MnSi4P4 (P1), (010) surface
functional: ML-r2SCAN+rVV10
γ_surf: 1.35 J/m²